1. NiS2O6F2 (P-3): ML-hybrid DFT (HSE06) clamped-ion dielectric permittivity ε(∞) 2.33
2. InPO4 (Cmcm): ML-hybrid DFT (HSE06) estimated VBM–CBM gap 4.42 eV
3. amorphous SiO2/HfO2 with an oxide layer of 75% Ti and 25% U: ML-DFT (r2SCAN) (remark: a learned potential made the glass; this method failed a lab check; the HfO2 is largely crystalline) threshold voltage shift -0.181 V
4. BaBe2B2O6 (Fddd): ML-hybrid DFT (HSE06) estimated VBM–CBM gap 6.98 eV